{"formula": "amorphous Si67Y33 oxynitride with 48% N", "xc": "ML-r2SCAN+rVV10", "remark": "a learned potential made the glass", "gravimetric density [g/cm^3]": 3.7}